Values estimated by a neural network for real and hypothetical materials (not simulated directly):

Calculations on NbNi4Ge (F-43m) with ML-r2SCAN yield a sunlight absorbed by an opaque piece of 39.9 %.

Calculations on trigonal Ir<sub>2</sub>SnO<sub>6</sub> (P-31m, #162) with ML-r2SCAN+rVV10 yield a magnetisation of 0.134 T.

With ML-r2SCAN+rVV10 shifted to the HSE06 gap, we obtain for rhombohedral TlRb<sub>2</sub>CsCl<sub>6</sub> (R-3, #148) a birefringence at 589 nm of 0.0090.

Calculations on triclinic C<sub>14</sub>H<sub>9</sub>O<sub>10</sub>Y<sub>2</sub>Lu (P-1, #2) with ML-r2SCAN+rVV10 shifted to the HSE06 gap yield a birefringence at long wavelengths of 0.263.

With ML-r2SCAN, we obtain for Sc2RuZn (Fm-3m) an interband ε2 (0.5 eV) of 59.

Calculations on tetragonal Pt<sub>5</sub>MgSc<sub>4</sub> (P4/mmm, #123) with ML-r2SCAN yield a rms Fermi velocity of 7.70 ×10⁵ m/s.

Calculations on monoclinic SeOCl<sub>2</sub> (P2<sub>1</sub>/c, #14) with ML-r2SCAN+rVV10 shifted to the HSE06 gap yield a Abbe number of 20.5.

Calculations on monoclinic Li<sub>2</sub>SHI (P2<sub>1</sub>/m, #11) with ML-r2SCAN+rVV10 yield a formation energy with spin-orbit coupling of -1.03 eV/atom.

Calculations on monoclinic BiSn<sub>2</sub>Zr<sub>12</sub>As<sub>10</sub>Se<sub>3</sub> (Cm, #8) with ML-r2SCAN yield a mean phonon frequency of 160 cm-1.

Calculations on the Cd<sub>x</sub>Mg<sub>1−x</sub>S (x = 0.9375)/Hg<sub>0.25</sub>Cd<sub>0.1875</sub>Zn<sub>0.5625</sub>S heterojunction, (110) orientation, at the in-plane lattice constant of InP with ML-HSE06 + spin-orbit coupling yield an estimated second layer's gap of 1.49 eV.

Calculations on orthorhombic TcPt<sub>2</sub> (Pmma, #51) with ML-r2SCAN yield a resistivity times mean free path of 10.4 ×10⁻¹⁶ Ω m².

Calculations on tetragonal Zn<sub>3</sub>Rh (I4/mmm, #139) with ML-r2SCAN yield a lowest plasma frequency of 4.74 eV.